cubic PtAl(100)/hexagonal aluminum nitride (10-10) junction; ML-r²SCAN+rVV10; interface dipole potential: 0.33 eV
Hf2Nb4Co4Sn5Mo4 (Cm); ML-DFT-r2SCAN; minimum unscreened ħω_p over polarizations: 1.58 eV
Hf3Te7 (P-3); ML-DFT-r2SCAN; phonon free energy Fph(298 K): -58 meV/atom
orthorhombic potassium trisulfide (010)/cubic manganese sulfide (100) junction; ML-r²SCAN+rVV10; interface dipole potential: -2.05 eV
BaGeAs2S8 (C2/m); ML-DFT-r2SCAN; longitudinal sound velocity: 3.89 km s⁻¹
CuPtZr2 (P21/m); ML-DFT-r2SCAN; ε2^inter(1.5 eV): 26.7
Bi3Pd12V (P4/mmm); ML-DFT-r2SCAN; average volume per atom: 16.6 Å^3/atom
GdY3SbAu6O7 (P4/nmm); ML-DFT-r2SCAN; width of the photon-energy range with hyperbolic dispersion: 0.860 eV
NiGe6Pd3 (Pmm2); ML-DFT-r2SCAN; intensity reflection coefficient at 650 nm: 60.5 %
Co2Y5B6 (R-3m); ML-DFT-r2SCAN; bare intraband plasma frequency ħω_p: 1.91 eV
Y5AsTe4 (Immm); ML-DFT-r2SCAN; width of the photon-energy range with hyperbolic dispersion: 0.000 eV
AuSrO2 (C2/m); ML-DFT-r2SCAN; highest zone-center longitudinal optical phonon frequency: 628 1/cm
BaRaSrMgC2O8 (P-1); ML-r²SCAN shifted to the HSE06 gap; refractive index at a wavelength of 589 nm: 1.75
GaSr3Na3P4 (P63mc); ML-DFT-r2SCAN; largest electromechanical coupling k_t²: 1.10 %
Mn6La2CaSb4 (P4/nmm); ML-r²SCAN+rVV10; mean acoustic wave velocity: 2.61 km s⁻¹
GeHf2Te5 (Pc); ML-r²SCAN+rVV10; average volume per atom: 30.4 Å^3/atom